## Al0.9375Ga0.0625As0.625P0.375/Hg0.375Zn0.5Cd0.125S interface grown on Ge(110)
ML-HSE06 with spin–orbit coupling results
remark: this method failed a lab check
VBO (Al0.9375Ga0.0625As0.625P0.375 − Hg0.375Zn0.5Cd0.125S): 0.6 eV

## melt-quenched amorphous B0.39La0.32Si0.29O0.492N0.769
ML-r2SCAN with HSE06's shift results
remark: a learned potential made the glass; this method failed a lab check
estimated optical band gap (Tauc): 4.0 eV

## Y2O3 (space group Pbcn), (101) surface, from the bulk band edges
ML-r2SCAN+U results
ionisation energy: 5.7 eV

## Ca3 Mg1 O4 (space group P-43m, no. 215), N-for-O substitution (N_O)
ML-r2SCAN with HSE06 band edges results
remark: further charges may be stable
(−/0) thermodynamic transition level above the valence band edge: 2.9 eV

## film of Sc3In on Ge (111)
ML-r2SCAN with HSE06 band edges results
remark: this method failed a lab check
n-type barrier height: 0.4 eV

## Sc11Ge10 (space group I4/mmm), (114) surface
ML-r2SCAN meta-GGA results
E_surf: 1.3 J/m2

## Pnma PtSi (100) on a P4/nmm BaHCl (001) substrate
ML-r2SCAN+rVV10 with HSE06 band edges results
remark: this method failed a lab check
n-type barrier height: 2.3 eV

## film of NbIr on 6H-SiC (0001)
ML-r2SCAN with HSE06 band edges results
remark: this method failed a lab check
n-type barrier height: 0.9 eV

## Ge2 Na4 Pb1 Se6 (space group C2, no. 5)
ML-r2SCAN meta-GGA results
electron effective mass m*: 0.5 m_0

## ZrTeSe2 (space group P21/c)
ML-r2SCAN+rVV10 results
shear modulus: 19 GPa

## film of ZrGe on SiGe (100)
ML-r2SCAN with HSE06 band edges results
remark: this method failed a lab check
n-type barrier height: 0.6 eV

## In0.75Ga0.25As0.8125Sb0.1875/AlGaSb (Al content 87.5%) interface grown on Hg0.4375Mg0.5625Se(001)
ML-HSE06 with spin–orbit coupling results
remark: this method failed a lab check
CBO (Al0.875Ga0.125Sb − In0.75Ga0.25As0.8125Sb0.1875): 1.2 eV

## Mg3 Pd1 Y3 Zn2 (space group P-62m, no. 189), (Pd_Zn + Zn_Pd) defect complex, charge: 0
ML-r2SCAN meta-GGA results
E_f (close antisite pair): 0.4 eV

## melt-quenched amorphous Ge0.79B0.21O1.498N0.264
ML-r2SCAN+rVV10 results
remark: a learned potential made the glass
dens.: 3.7 g/cc

## B8 Cr5 Mn1 Si1 V1 (space group P-6m2, no. 187)
ML-r2SCAN meta-GGA results
estimated bandgap energy: 0.0 eV

## film of Re on InGaP2 (001)
ML-r2SCAN meta-GGA results
interfacial energy: 1.0 J/m2